OK so AgLiMoO$_4$ has an ML-estimated coefficient of thermal conductivity of 1.6 W m⁻¹ K⁻¹.
OK so PdSbTm has an ML-estimated coefficient of thermal conductivity of 3.0 W m⁻¹ K⁻¹.
OK so GePbS$_2$ has an ML-estimated coefficient of thermal conductivity of 2.9 W m⁻¹ K⁻¹.
OK so BCaInO$_6$Te has an ML-estimated coefficient of thermal conductivity of 4.4 W m⁻¹ K⁻¹.
OK so SrCu2SnSe4 has an ML-estimated coefficient of thermal conductivity of 1.2 W m⁻¹ K⁻¹.
OK so Al2Si2O7 has an ML-estimated coefficient of thermal conductivity of 18 W m⁻¹ K⁻¹.
OK so GeO$_4$W has an ML-estimated coefficient of thermal conductivity of 5.5 W m⁻¹ K⁻¹.
OK so As$_7$Er$_2$Zn$_{12}$ has an ML-estimated coefficient of thermal conductivity of 3.0 W m⁻¹ K⁻¹.